Machine-learning estimates, not calculations

{"compound": "I4/mmm Pa(110) on P-3m1 CaZn2As2(0001)", "method": "estimated r2SCAN+rVV10", "remark": "this method failed a lab check: work of separation", "W_sep [J/m^2]": 2.3}
{"compound": "trigonal SiTe2 (01-11)/tetragonal Ti5Te4 (110) interface", "method": "estimated r2SCAN+rVV10", "W_sep [J/m^2]": 0.9}
{"compound": "orthorhombic Mo2C (010)/rhombohedral Ni3C (10-14) interface", "method": "estimated r2SCAN+rVV10", "W_sep [J/m^2]": 4.9}
{"compound": "cubic CoSi2 (110)/fcc Pb (111) interface", "method": "estimated r2SCAN+rVV10", "W_sep [J/m^2]": 1.8}